Machine-learning estimates, not calculations

{"compound": "InGaZnO4", "space_group": "P2/m", "system": "nearest-neighbor pair of a B atom occupying an In site and B substituting for In, an ordered alloy", "method": "ML-estimated HSE06", "remark": "shallow levels aren't counted", "E(+2/+1) − E_VBM [eV]": 0.49}
{"compound": "monoclinic HfO2", "system": "Sn_Hf substitutional defect and Re on the Hf sublattice on neighbouring sites", "method": "surrogate HSE06", "remark": "shallow levels aren't counted", "thermodynamic -2/-3 level above the valence band [eV]": 5.19}
{"compound": "wurtzite GaN", "system": "Mn at a Ga site next to W on the Ga site", "method": "estimated HSE06", "remark": "shallow levels aren't counted", "energy of the 0/-1 transition above the valence band top [eV]": 3.17}
{"compound": "NiSi2", "system": "vacancy-mediated Sn_Ni (V_Ni partner), fluorite-type", "method": "ML-estimated r2SCAN", "migration enthalpy [eV]": 3.6}
{"compound": "cuprite Cu2O", "system": "0 state of interstitial Ti", "method": "estimated HSE06", "diffusion barrier [eV]": 0.69}
{"compound": "Sc2O3", "system": "Mn in interstitial configuration [+3], bixbyite", "method": "estimated r2SCAN", "diffusion barrier [eV]": 1.31}
{"compound": "zinc-blende SiGe", "system": "empty Ge lattice site directly beside the Zn_Si substitutional defect, an ordered alloy", "method": "ML-HSE06", "complex binding energy, Zn_Si(0) + v_Ge(0) → Zn_Si–v_Ge(0) [eV]": 1.51}
{"compound": "HfZrO4", "space_group": "Pc", "system": "single Hf vacancy as a nearest neighbour of substitutional Na on the Hf site, an ordered alloy", "method": "surrogate HSE06", "energy lowering upon pairing, Na_Hf(-3) + v_Hf(-2) → Na_Hf–v_Hf(-5) [eV]": 0.06}
{"compound": "cubic BN", "system": "nearest-neighbor pair of Zn on the B site and an In_B substitution", "method": "ML-predicted HSE06", "remark": "shallow levels aren't counted", "distance of the 0/-1 level below the conduction band [eV]": 4.31}
{"compound": "alpha-Al2O3", "system": "Al_O substitutional defect and Se on the O sublattice on neighbouring sites", "method": "ML-HSE06", "reaction energy gain for Al_O(+3) + Se_O(0) → Al_O–Se_O(+3) [eV]": 1.35}
{"compound": "monoclinic ZrO2", "system": "Cd on Zr's site next to N on O's site", "method": "estimated HSE06", "remark": "shallow levels aren't counted", "thermodynamic +1/0 level above the valence band [eV]": 2.26}
{"compound": "bixbyite Y2O3", "system": "nearest-neighbour configuration of one Ge atom in place of a host Y atom and the C-on-O substitution", "method": "surrogate HSE06", "binding energy (positive if they attract) (between neutral defects) [eV]": 3.4}
{"compound": "zinc-blende ZnS", "system": "complex of a vacant zinc site and a nitrogen interstitial", "method": "estimated HSE06", "binding energy of the pair in charge state -2 [eV]": 0.77}
{"compound": "diamond cubic Si", "space_group": "Fd-3m", "system": "one Li atom in an interstitial position directly beside Cu at an interstitial site", "method": "ML-predicted HSE06", "remark": "shallow levels aren't counted", "+2/+1 level relative to the VBM [eV]": 0.6}
{"compound": "wurtzite BeO", "system": "complex of a carbon atom occupying an oxygen site and a Sc_Be substitution", "method": "ML-estimated HSE06", "association energy for C_O(-1) + Sc_Be(+1) → C_O–Sc_Be(0) [eV]": 1.88}
{"compound": "zincite (ZnO)", "system": "nearest-neighbour pair of a vacancy left by a missing O atom and the F_i defect", "method": "surrogate HSE06", "remark": "shallow levels aren't counted", "(+1/-1) level measured from the valence band maximum [eV]": 2.29}